Estimated by a model fitted to DFT

Q: What does ML-predicted r2SCAN+rVV10 give for trititanium aluminide (0001) grown on diiridium phosphide (110)?
A: The work of separation is 4.89 J/m^2.

Task: estimate the ML-predicted r2SCAN+rVV10 result for zirconium ditelluride (0001) grown on sodium oxide (111) (remark: this method failed a lab check: work of separation).
Answer: work of separation 0.42 J/m^2

Task: estimate the ML-predicted r2SCAN+rVV10 result for platinum (111) deposited on Mg-terminated magnesium diboride (0001) (aluminium diboride structure) (remark: this method has passed no lab check, and failed one on pairs that react).
Answer: work of separation 4.27 J/m^2

Task: estimate the ML-predicted r2SCAN+rVV10 result for niobium diarsenide (20-1) grown on magnesium silicon arsenide (110) (remark: this method failed a lab check: work of separation).
Answer: work of separation 1.26 J/m^2

Task: estimate the ML-predicted r2SCAN+rVV10 result for F-43m ZnSe(111)B on R-3m Cs2O(0001).
Answer: work of separation 0.45 J/m^2

Task: estimate the ML-predicted r2SCAN+rVV10 result for TiRu (100) grown on CaGa2As2 (11-20) (remark: this method failed a lab check: work of separation).
Answer: work of separation 3.27 J/m^2

Task: estimate the ML-predicted r2SCAN+rVV10 result for R-3c Al2O3(01-12) on C2/m MgV2O6(001).
Answer: work of separation 1.7 J/m^2

Task: estimate the ML-predicted r2SCAN+rVV10 result for lanthanum (111) deposited on O-terminated PdCoO2 (0001) (delafossite structure) (remark: this method has passed no lab check, and failed one on pairs that react).
Answer: work of separation 5.15 J/m^2

Task: estimate the ML-predicted r2SCAN+rVV10 result for Pm (0001) grown on Zr3Te (101).
Answer: work of separation 2.15 J/m^2

Q: What does ML-predicted r2SCAN+rVV10 give for nickel arsenide (10-10) grown on lithium (100)?
A: The work of separation is 2.31 J/m^2.

Q: What does ML-predicted r2SCAN+rVV10 give for LaCuO3 (10-14) grown on zirconium triselenide (001) (remark: this method failed a lab check: work of separation)?
A: The work of separation is 0.41 J/m^2.

Task: estimate the ML-predicted r2SCAN+rVV10 result for tantalum diarsenide (20-1) grown on dinickel boride (101).
Answer: work of separation 2.71 J/m^2

Q: What does ML-predicted r2SCAN+rVV10 give for Pm-3m Fe4N(100) on Fm-3m HoTe(100)?
A: The work of separation is 2.18 J/m^2.

Q: What does ML-predicted r2SCAN+rVV10 give for zinc selenide (110) grown on ScPtSb (110)?
A: The work of separation is 0.89 J/m^2.

Task: estimate the ML-predicted r2SCAN+rVV10 result for lithium (110) deposited on barium oxide (110) (rock salt structure) (remark: this method failed a lab check: a work of adhesion's change between two substrates).
Answer: work of separation 1.22 J/m^2

Q: What does ML-predicted r2SCAN+rVV10 give for cobalt disilicide (110) grown on nickel monoboride (111)?
A: The work of separation is 3.39 J/m^2.